A fitted model's guesses for known or invented materials (not calculations):

According to ML-HSE06, the (210) surface of K3CuO in Pm-3m (from the bulk band edges) has an IP of 2.72 eV.
At the ML-HSE06 level, the Bi1 O14 P5 (2 1 1) surface in Pnma (from the bulk band edges) shows an IP of 10.10 eV.
At the ML-HSE06 level, the Bi1 S3 Tl1 (0 0 1) surface in Pnma (from the bulk band edges) shows an IP of 6.05 eV.
At the ML-HSE06 level, the (110) surface of Tl2MnF6 in Fm-3m (from the bulk band edges) shows an IP of 8.61 eV.